ML-r²SCAN+rVV10 with HSE06 band edges gives Pm-3m NiAl(110) on P63mc CuI(0001)A (remark: this method failed a lab check) an E<sub>c</sub> − E<sub>F</sub> at the interface of 2.0 eV.
ML-r²SCAN+rVV10 with HSE06 band edges gives fluorite-type PrH<sub>2</sub>(111) on top of tetragonal AgGaSe<sub>2</sub>(101), coincidence cell 3 (remark: this method failed a lab check; 4f levels left out) an E<sub>c</sub> − E<sub>F</sub> at the interface of 0.0 eV.
ML-r²SCAN+rVV10 with HSE06 band edges predicts that L12 ScRh<sub>3</sub>(100) on top of orthorhombic Ba<sub>3</sub>P<sub>4</sub>(010) (remark: this method failed a lab check) has an E<sub>c</sub> − E<sub>F</sub> at the interface of 0.4 eV.
ML-r²SCAN+rVV10 with HSE06 band edges gives hexagonal Ru<sub>7</sub>B<sub>3</sub>(0001) on top of rhombohedral InGaZnO<sub>4</sub>(11-20) (remark: this method failed a lab check) an E<sub>c</sub> − E<sub>F</sub> at the interface of 0.2 eV.
ML-r²SCAN+rVV10 with HSE06 band edges predicts that rhombohedral Ni<sub>3</sub>Se<sub>2</sub>(10-11) on top of cubic ZrO<sub>2</sub>(111), coincidence cell 3 (remark: this method failed a lab check) has an E<sub>c</sub> − E<sub>F</sub> at the interface of 1.4 eV.
ML-r²SCAN+rVV10 with HSE06 band edges gives Fm-3m Co(110) on R3m KBrO3(11-20) (remark: this method failed a lab check) an E<sub>c</sub> − E<sub>F</sub> at the interface of 2.0 eV.
ML-r²SCAN+rVV10 with HSE06 band edges predicts that Pm-3m HoHg(110) on I41/amd NbBO4(110) (remark: this method failed a lab check; 4f levels left out) has an E<sub>c</sub> − E<sub>F</sub> at the interface of 0.4 eV.
ML-r²SCAN+rVV10 with HSE06 band edges predicts that I4/mmm ZrAl3(001) on P3121 B2O3(01-11) (remark: this method failed a lab check) has an E<sub>c</sub> − E<sub>F</sub> at the interface of 2.8 eV.
ML-r²SCAN+rVV10 with HSE06 band edges predicts that α-Ta(100) on top of trigonal BaMg<sub>2</sub>As<sub>2</sub>(0001), coincidence cell 2 (remark: this method failed a lab check) has an E<sub>c</sub> − E<sub>F</sub> at the interface of 0.1 eV.
ML-r²SCAN+rVV10 with HSE06 band edges gives P63/mmc Mg(0001) on P63mc GaN(11-20) (remark: this method failed a lab check) an E<sub>c</sub> − E<sub>F</sub> at the interface of 1.1 eV.
ML-r²SCAN+rVV10 with HSE06 band edges gives Fm-3m Cu(100) on C2/m As2Te3(201), fit 2 (remark: this method failed a lab check) an E<sub>c</sub> − E<sub>F</sub> at the interface of 0.2 eV.
ML-r²SCAN+rVV10 with HSE06 band edges predicts that I4/mmm NbGa3(001) on P-4m2 AlGaAs2(100) [zincblende (110)] (remark: this method failed a lab check) has an E<sub>c</sub> − E<sub>F</sub> at the interface of 0.9 eV.